{"compound": "V3Ge/GaN(10-10) metal-semiconductor junction", "method": "ML-r2SCAN with HSE06 band edges", "remark": "this method failed a lab check", "Schottky barrier height for electrons [eV]": 0.77}
{"compound": "TaIr/Ga2AsSb(001) metal-semiconductor junction", "method": "ML-r2SCAN with HSE06 band edges", "remark": "this method failed a lab check", "Schottky barrier height for electrons [eV]": 0.10}
{"compound": "HfW2/AlSb(110) metal-semiconductor junction", "method": "ML-r2SCAN with HSE06 band edges", "remark": "this method failed a lab check", "Schottky barrier height for electrons [eV]": 0.78}
{"compound": "Y5Sn3 on β-Ga2O3(100)", "method": "ML-r2SCAN with HSE06 band edges", "remark": "this method failed a lab check", "Schottky barrier height for electrons [eV]": 0.09}